Estimates, from a fitted model

For each compound: ML-estimated formation enthalpy [eV/atom]; ML-estimated incompressibility [GPa]
Co4HfMg (#216) | -0.26 156
Al4O7Zn | -3.23 188
KTa0.8Nb0.2O3 | -2.91 162
Re0.83Ru0.17 | -0.08 359
Pd3S4 (#227) | -0.34 81
PtBr2 | -0.32 18.6
AuBi2 | -0.02 72
GdNi0.05Cu0.95O2.968 | -2.27 156
Ag12Al4S13 | -0.56 52
Zn2Re3O8 | -1.63 176
AsAu | 0.03 63
Ag(CuSe)2 | -0.16 66
GaGeS (#29) | -0.68 37.5
N2K4O3 | -0.98 22.3
EuF4Na | -3.81 66
bromine(V) oxide (Br2O5) | 0.03 17.1